Machine-learning estimates, not calculations

Crystal  Method  Ideal work of separation [J m⁻²]
SrGa4(112) (I4/mmm) grown on TmTl(111) (Pm-3m)  ML-predicted r²SCAN+rVV10  1.76